Na2LiRhCl6 (space group R3, #146); ML-HSE; estimated band gap: 3.52 eV